Estimates, from a fitted model

Table. ML-estimated enthalpy of formation [eV/atom].
Lu2Ni7 | -0.40
AlCo2 | -0.32
MnIn | -0.02
Eu(KO)3 (P63/m, no. 176) | -2.2
LaAl0.2Ni4.8 | -0.28
Cs3Sn6MoN11 | -0.17
Rb12Ga4S13 (I-43m) | -1.3
KAgTe | -0.70
MgGaO(BiO3) | -2.1
MgS6O13 | -1.4
Rb2TiO3 | -2.7
Te2PbCl10 | -0.80
Sr4InCN5 | -0.78
CuCl14 | -0.26
Ir2Eu (Imma, no. 74) | -0.58
Hf3Sb4O12 | -2.6
Eu2GaSn10 | -0.39
Hf3O | -1.5
Al3Co | -0.40
PtAlF5 | -2.7
Ho2NO2 | -3.2
H3AlN2 | -0.64
Bi3As2S10 | -0.24
perovskite GdCoO3 | -2.6
O5N4 | 0.04
HCaN | -0.9
PrSc | -0.10
K2LiYHgO4 | -2.1
Y2Cu | -0.19
Rh0.536Ni0.134Se2 | -0.41
ZnIr2 | -0.10
Cu2SnPdSe4 | -0.34